crystal & method & remark & formation energy [eV/atom] \\
\hline
amorphous gallium tin germanium zinc oxide (Ga0.4Sn0.33Ge0.17Zn0.1O1.7) & ML-r²SCAN+rVV10 & a learned potential made the glass & -1.82 \\
amorphous zirconium lanthanum hafnium oxide (Zr0.62La0.22Hf0.16O1.89) & ML-r²SCAN+rVV10 & a learned potential made the glass & -3.72 \\
amorphous La41Al34Nb25 oxynitride with 39% N & ML-r²SCAN+rVV10 & a learned potential made the glass & -2.61 \\
amorphous Zr78Pb22 oxide & ML-r²SCAN+rVV10 & a learned potential made the glass & -3.27 \\
amorphous zinc germanium tungsten oxide (Zn0.65Ge0.22W0.13O1.48) & ML-r²SCAN+rVV10 & a learned potential made the glass & -1.77 \\
amorphous hafnium phosphorus lanthanum sodium oxide (Hf0.7P0.2La0.06Na0.04O2.01) & ML-r²SCAN+rVV10 & a learned potential made the glass & -3.45 \\
amorphous Al45B36Si19 oxide & ML-r²SCAN+rVV10 & a learned potential made the glass & -2.89 \\
amorphous Ge-Si-In (38 at.% Si and 19 at.% In, balance Ge) & ML-r²SCAN+rVV10 & a learned potential made the glass & 0.13 \\
amorphous Bi26.1B17.4O39N17.5 & ML-r²SCAN+rVV10 & a learned potential made the glass & -1.41 \\
amorphous Co-Fe-B-Al (26 at.% Fe, 7 at.% B and 6 at.% Al, balance Co) & ML-DFT-r2SCAN & a learned potential made the glass & 0.02 \\
amorphous Si72Mg24Zr4 oxide & ML-r²SCAN+rVV10 & a learned potential made the glass & -2.98 \\
amorphous aluminum magnesium silicon oxide (Al0.5Mg0.37Si0.13O1.38) & ML-r²SCAN+rVV10 & a learned potential made the glass & -3.10 \\
amorphous Hf51Si44Ta5 oxide & ML-r²SCAN+rVV10 & a learned potential made the glass & -3.31 \\
amorphous (Y0.68La0.32)2O3 & ML-r²SCAN+rVV10 & a learned potential made the glass & -3.75 \\
amorphous Ge-Se-In (33 at.% Se and 30 at.% In, balance Ge) & ML-r²SCAN+rVV10 & a learned potential made the glass & -0.21 \\
amorphous scandium indium germanium oxide (Sc0.5In0.3Ge0.2O1.6) & ML-r²SCAN+rVV10 & a learned potential made the glass & -2.74 \\